Estimates, from a fitted model

# ML-estimated band gap [eV]; ML-estimated static dielectric constant; ML-estimated bulk modulus [GPa]; ML-estimated modulus of rigidity [gigapascals]
Li7Te4: 2.94, 8.8, 27, 18.6
Te5CrSeO7: 2.00, 16.4, 43, 26.1
Cs2SnBr5.6I0.4: 2.51, 7.5, 11, 6.1
SrSb2La2O9: 4.25, 17.5, 140, 67
Sr0.7Ba0.3O: 4.87, 21.0, 90, 49.6
Rb2Cd(SiO3)2: 4.96, 7.2, 66, 33.5
AlN0.25As0.75: 1.56, 12.0, 100, 49.0
Hg0.96Ca0.04O: 2.26, 11.1, 54, 15.6
Hg0.94Ni0.06CrO4: 2.21, 9.5, 54, 17.7
Co6Ru2PtCl2O12: 1.14, 10.6, 110, 43.2
PbBi1.9Sb0.1Te4 (#166): 0.20, 174, 38, 19.7
BSeTe3Zn4As: 1.85, 11.1, 63, 31.8
TeMnBiO: 0.58, 39.8, 46, 20.0
Cu4Eu(SiSe3)2: 1.79, 11.4, 59, 24.8
Mo0.75W0.25S2: 1.98, 11.9, 55, 41.0
LiSb5S8: 1.56, 63, 30, 15.8